Neural-network predictions (not calculations).

Calculations on Rb<sub>2</sub>ScNpO<sub>6</sub> (Fm-3m) with ML-HSE06 yield an estimated bandgap of 2.77 eV.

With ML-HSE06, we obtain for Ti<sub>6</sub>Al<sub>39</sub>NiAg<sub>6</sub>Pd<sub>5</sub> (C2/m) an estimated bandgap of 0.00 eV.

With ML-HSE06, we obtain for RbK2InBi2 (Ibam) an estimated bandgap of 0.55 eV.

With ML-HSE06, we obtain for TaNb<sub>2</sub>N<sub>6</sub> (Pmm2) an estimated bandgap of 0.00 eV.